Properties predicted by machine learning for materials that may not exist (not calculations)

Crystal; Functional; Remark; Result
NaTaO₃/CaTi₀.₅Hf₀.₅O₃ heterojunction, pseudomorphic on Ba₀.₅Ca₀.₅TiO₃(001); an ML model of a dielectric-dependent hybrid + spin-orbit coupling; this method failed a lab check; conduction band offset of CaHf₀.₅Ti₀.₅O₃ with respect to NaTaO₃ 0.62 eV
Pb₀.₅Sr₀.₅TiO₃/Ba₀.₅Sr₀.₅Ti₀.₂₅Ge₀.₇₅O₃ heterojunction, pseudomorphic on NdScO₃(001); an ML model of a dielectric-dependent hybrid + spin-orbit coupling; this method failed a lab check; conduction band offset of Ba₀.₅Sr₀.₅Ti₀.₂₅Ge₀.₇₅O₃ with respect to Sr₀.₅Pb₀.₅TiO₃ -0.09 eV
β-Ga₀.₇₅Al₁.₂₅O₃/β-Ga₂O₃ heterojunction, pseudomorphic on β-Al₀.₅In₀.₂₅Ga₁.₂₅O₃(−201); an ML model of a dielectric-dependent hybrid + spin-orbit coupling; this method failed a lab check; conduction band offset of β-Ga₂O₃ with respect to β-Al₁.₂₅Ga₀.₇₅O₃ -1.02 eV
β-Al₁.₂₅In₀.₅Ga₀.₂₅O₃/β-In₀.₅Al₀.₅GaO₃ heterojunction, pseudomorphic on β-AlIn₀.₂₅Ga₀.₇₅O₃(−201); an ML model of a dielectric-dependent hybrid + spin-orbit coupling; this method failed a lab check; conduction band offset of β-Al₀.₅In₀.₅GaO₃ with respect to β-Al₁.₂₅In₀.₅Ga₀.₂₅O₃ -0.52 eV
SrZrO₃/Pb₀.₅Sr₀.₅ZrO₃ heterojunction, pseudomorphic on KTaO₃(001); an ML model of a dielectric-dependent hybrid + spin-orbit coupling; this method failed a lab check; conduction band offset of Sr₀.₅Pb₀.₅ZrO₃ with respect to SrZrO₃ -0.42 eV
BaTi₀.₂₅Hf₀.₇₅O₃/LaLu₀.₇₅Al₀.₂₅O₃ heterojunction, pseudomorphic on GdScO₃(001); an ML model of a dielectric-dependent hybrid + spin-orbit coupling; this method failed a lab check; conduction band offset of LaAl₀.₂₅Lu₀.₇₅O₃ with respect to BaHf₀.₇₅Ti₀.₂₅O₃ 2.62 eV
β-Al₀.₅In₀.₂₅Ga₁.₂₅O₃/β-Ga₁.₂₅Al₀.₇₅O₃ heterojunction, pseudomorphic on β-Al₀.₂₅In₀.₂₅Ga₁.₅O₃(−201); an ML model of a dielectric-dependent hybrid + spin-orbit coupling; this method failed a lab check; conduction band offset of β-Al₀.₇₅Ga₁.₂₅O₃ with respect to β-Al₀.₅In₀.₂₅Ga₁.₂₅O₃ 0.25 eV
PbTiO₃/LaScO₃ heterojunction, pseudomorphic on KNbO₃(001); an ML model of a dielectric-dependent hybrid + spin-orbit coupling; this method failed a lab check; conduction band offset of LaScO₃ with respect to PbTiO₃ 2.80 eV